Approximate values: calculated results with some random noise added.

The short answer is that the approximate HSE06 (VASP, unrelaxed) segregation energy from the bulk for As_Si at the a-Ti0.50Si0.50/Si interface (wide sample 1, layer 2, site 7, nearest neighbors: 2 Ti, 4 Si) is about -0.58 eV.
In the approximate HSE06 + SOC description of Ga_Ge at the a-Ti0.33(Si,Ge)0.67/Si0.5Ge0.5 interface (layer 3, site 4, neighbors: 1 Ti + 1 Ge + 3 Si, sample 4), the segregation energy from the bulk is -0.85 eV.
Our approximate HSE06 + SOC estimate of the segregation energy from the bulk for interstitial C in an amorphous Ti0.50(Si,Ge)0.50 contact film on Si0.5Ge0.5 (site 3, 1 Ti and 4 Ge neighbors, sample 16) is 0.32 eV.
Modelling Sb for Si in the film (site 4, with 7 Ti and 3 Si as neighbours) at a contact of amorphous Ti0.50Si0.50 on Si, sample 3 with approximate r2SCAN (VASP, unrelaxed), one finds that the segregation energy from the bulk is 0.19 eV.
The approximate r2SCAN (VASP, relaxed) prediction for the segregation energy from the bulk of substitutional Sn on Si site 4 (7 Ti and 3 Si neighbors) in the film of the amorphous Ti0.50Si0.50/Si contact (sample 3) is 1.34 eV.
In approximate r2SCAN (VASP, unrelaxed, k points: 4), the segregation energy from the bulk associated with Se-doped a-Ti0.33(Si,Ge)0.67/Si0.5Ge0.5 contact sample 4 (dopant on Si site 1, plane 5, coordination: 1 Ge + 3 Si) is about -0.14 eV.
The segregation energy from the bulk for Sn at film void site 2 (neighbors Ti ×2, Si ×6) in a-Ti0.33Si0.67/Si contact stack sample #3, according to approximate r2SCAN (VASP, relaxed), is about 0.61 eV.
Approximate HSE06 + SOC | the Sn-for-Si substitution in layer 1 of a-Ti0.50Si0.50/Si interface sample 1 (site 4, NN: 4 Ti + 3 Si) | segregation energy from the bulk | about 0.00 eV
The approximate HSE06 + SOC number for the segregation energy from the bulk of the P_Si point defect in layer 2 of Si0.5Ge0.5/a-Ni0.50(Si,Ge)0.50 interface sample 4 (site 4, coordination environment: 1 Ni, 2 Ge, 2 Si) is -1.3 eV.
